ML-HSE06 hybrid DFT gives chromium incorporated on the zirconium sublattice (CrZr) in monoclinic HfZr2Se6 [P2_1, No. 4] (remark: further charges may be stable) a transition level above valence band (+1/0) of 0.01 eV.
ML-r2SCAN meta-GGA predicts that amorphous Si0.74B0.15P0.11O1.98 (remark: a learned potential made the glass) has a static dielectric constant of 3.82.
ML-r2SCAN+rVV10 predicts that Ccce AuSn4(010) on Fm-3m BaPo(100) (remark: this method failed a lab check) has a work of separation of 0.51 J/m².
ML-r2SCAN meta-GGA predicts that a neutral copper vacancy defect (VCu) in triclinic SrCuGaF6 [P-1, No. 2] (Cu-rich) has a formation energy of -0.27 eV.
ML-r2SCAN meta-GGA gives Ca4AuInN2 [Amm2] a shear modulus of 28.8 GPa.
ML-r2SCAN with HSE06's shift gives amorphous Y0.55Mg0.45O1.275 (remark: a learned potential made the glass; this method failed a lab check) a predicted Tauc gap of 4.97 eV.
ML-r2SCAN meta-GGA gives trigonal LiBaIrF6 [P-31c, No. 163] a mean electron effective mass of 11.0 m_e.
ML-r2SCAN meta-GGA predicts that a (110) slab of monoclinic Ti8Ir2O3 [C2/m, No. 12] has a work function of 3.41 eV.
ML-r2SCAN meta-GGA gives the (20-1) surface of LaBe2SiC8 [C2/m] a surface energy of 0.83 J/m2.
ML-r2SCAN meta-GGA predicts that orthorhombic NaBa3Y3Si6O20 [Ama2, No. 40] has a mean lattice thermal conductivity with one isotope of each element at 300 K by the Boltzmann equation in r2SCAN of 1.51 W/(m K).
ML-GW (G0W0@r2SCAN) gives tetragonal HgBeS2 [I-42d, No. 122] a predicted band gap of 2.77 eV.
ML-r2SCAN, quasi-harmonic to first order gives orthorhombic Zn3Si5 [Cmcm, No. 63] a mean linear thermal expansion at 300 K by r2SCAN of 11.0 10⁻⁶/K.
ML-r2SCAN+rVV10 with HSE06 band edges predicts that monolayer phosphorene on IrTe2 (remark: this method failed a lab check) has an electron barrier of 1.07 eV.
ML-r2SCAN meta-GGA gives Na2MoO4 [Pnma] (remark: without LO-TO splitting) a highest zone-center phonon frequency of 946 cm-1.
ML-r2SCAN meta-GGA predicts that TbNa2C [P-3m1] has a bulk modulus of 24.7 GPa.
ML-r2SCAN meta-GGA predicts that tetragonal Sc2Fe3B6N4 [P4/mmm, No. 123] has a mean linear thermal expansion at 300 K of 6.8 ppm/K.
ML-HSE06 hybrid DFT predicts that rhombohedral Th2CdBeAs2N2 [R3m, No. 160] has a predicted band gap of 1.34 eV.
ML-r2SCAN+rVV10 gives tetragonal CaIn2Bi2 [P4/mbm, No. 127] a plasma frequency of 4.17 eV.
ML-r2SCAN meta-GGA gives a NiAl contact to CdZnTe2(110) an interface energy of 1.33 J/m².
ML-r2SCAN+rVV10 with HSE06 band edges predicts that I4_1md NbP(103) deposited on Pn-3m Cu2O(111) (remark: this method failed a lab check) has an electron barrier of 0.91 eV.
ML-r2SCAN meta-GGA predicts that Ag3Sc3SnSe8 [R-3m] has a plasma frequency of 0.33 eV.
ML-r2SCAN meta-GGA predicts that monoclinic Sc6Cu6Se7SN2 [C2/m, No. 12] has a shear modulus of 45.0 GPa.
ML-r2SCAN meta-GGA gives orthorhombic K3La9Y3SbS8 [Cmme, No. 67] a predicted band gap of 0.00 eV.
ML-r2SCAN meta-GGA gives orthorhombic NaAgSiF6 [Pnma, No. 62] a mean electron effective mass of 0.63 m_e.